| crystal | symmetry | method | remark | minimum lattice thermal conductivity [W/(m K)] |
|---|---|---|---|---|
| hexagonal Sc6Al2Ge (scandium aluminum germanide) | P-62m | ML-r2SCAN meta-GGA | probably metallic, and in good metals electrons carry most of the heat | 0.97 |
| tetragonal MgNi5Ga4 intermetallic | P4/mmm | ML-r2SCAN meta-GGA | probably metallic, and in good metals electrons carry most of the heat | 1.05 |